Estimates, from a fitted model

Columns: ML-estimated band gap [electron volts]; ML-estimated enthalpy of formation from the elements [eV/atom]
DyLuTe3 (Cmcm, #63) | 0.83 -1.53
SmAl6TlSe11 | 2.58 -1.18
Ru0.9Ir0.1Se2 | 0.79 -0.55
ordered MgSn0.5Si0.5As2 | 1.56 -0.39
CsSbS5.64Te0.36 | 2.17 -0.47
Cs2Ti0.71Sn0.29Cl6 | 2.63 -2.01
CsAl0.14W1.86O6 | 3.26 -2.31
RbTb2CuS4 | 1.96 -1.89
Rb4PdI6 | 1.49 -1.26
Sr3ScNb3O12 | 4.07 -3.28
KTaS2O7 | 4.44 -2.05
La2Ge4Se9 | 1.53 -0.99
SrMg2As2 | 1.69 -1.08
FeCoSO | 1.48 -0.92
GeMnS3 | 2.34 -0.71
Ce2CsAgO4 | 2.49 -2.76